Approximate values: calculated results with some random noise added.

Within the approximate r2SCAN+rVV10 with HSE06 band edges approximation, the valence offset (film less substrate) for the TiSi2-type RuAl2(001)/cubic PbS(110) heterojunction takes the value 0.56 eV.
In this work, the valence offset (film less substrate) for the orthorhombic Ta3N5(110)/orthorhombic CaTiO3(010) heterojunction at the approximate r2SCAN+rVV10 with HSE06 band edges level is 2.20 eV.
Modelling the tetragonal KInTe2(110)/trigonal Mg3Nb6O11(10-10) heterojunction with approximate r2SCAN+rVV10 with HSE06 band edges, one finds that the valence offset (film less substrate) is -0.9 eV.
Note that the approximate r2SCAN+rVV10 with HSE06 band edges valence offset (film less substrate) for the emplectite BiCuS2(001)/trigonal BaMg2Bi2(10-11) heterojunction is -1.84 eV.
Density functional theory with approximate r2SCAN+rVV10 with HSE06 band edges puts the valence offset (film less substrate) for the mullite-type Bi2Al4O9(001)/tetragonal SrO2(001) heterojunction at -0.51 eV.
The valence offset (film less substrate) for the tetragonal ThOS(001)/cubic ZrOS(100) heterojunction, according to approximate r2SCAN+rVV10 with HSE06 band edges, is about -0.13 eV.
If you need the valence offset (film less substrate) for R-3m Bi2Te3(0001) on Fm-3m ThO2(111), approximate r2SCAN+rVV10 with HSE06 band edges gives about 1.5 eV.
Question: For the tetragonal InGaP2(100) [zincblende (110)]/tetragonal AgIn5Se8(001) heterojunction, what is the valence offset (film less substrate) in approximate r2SCAN+rVV10 with HSE06 band edges? Answer: about 0.4 eV.
For the valence offset (film less substrate) for the rhombohedral BaTiO3(11-20)/tetragonal InGaAs2(100) [zincblende (110)] heterojunction, the approximate r2SCAN+rVV10 with HSE06 band edges value is -4.04 eV.
Note on the cubic BAs(110)/tetragonal ZrO2(001) heterojunction: valence offset (film less substrate) with approximate r2SCAN+rVV10 with HSE06 band edges is about 4.5 eV.
If approximate r2SCAN+rVV10 with HSE06 band edges is used for the cubic Lu2O3(100)/tetragonal Cu2ZnGeS4(001) heterojunction, the resulting valence offset (film less substrate) is -1.67 eV.
Going by approximate r2SCAN+rVV10 with HSE06 band edges, the valence offset (film less substrate) for I4/mmm KrF2(112) on Pbam PbZrO3(100) should be -1.0 eV.
As for the perovskite NdRhO3(100)/HfO2(010) [Pbca] heterojunction (remark: 4f levels left out), the valence offset (film less substrate) with approximate r2SCAN+rVV10 with HSE06 band edges comes out at 1.79 eV.
Result for P-1 HfZrO4(001) [baddeleyite (001)] on Pa-3 MgTe2(100), approximate r2SCAN+rVV10 with HSE06 band edges level, valence offset (film less substrate): -3.6 eV.
System: the tetragonal AlInP2(112) [zincblende (110)]/tetragonal CuBSe2(101) heterojunction; functional: approximate r2SCAN+rVV10 with HSE06 band edges; valence offset (film less substrate): about -0.10 eV.
System: the cubic CaSe(100)/cubic InP(100) heterojunction; functional: approximate r2SCAN+rVV10 with HSE06 band edges; valence offset (film less substrate): -0.4 eV.
Using approximate r2SCAN+rVV10 with HSE06 band edges, we find that the valence offset (film less substrate) for the rock-salt MgO(100)/monoclinic Pb2O3(10-1) heterojunction is about 0.03 eV.
